Machine-learning estimates, not calculations

According to ML-HSE06 hybrid DFT, Mn on In's site next to P on In's site in bixbyite In2O3 [Ia-3] has a pair binding energy for n-type limit, E_F = E_c (> 0 is attractive) of 0.38 eV. According to ML-HSE06 hybrid DFT, As on N's site next to Mg on Si's site in β-Si3N4 [P63/m] has a pair binding energy for As_{N}¹⁺ + Mg_{Si}⁰ -> (As_{N}–Mg_{Si})¹⁺ (> 0 is attractive) of 3.69 eV.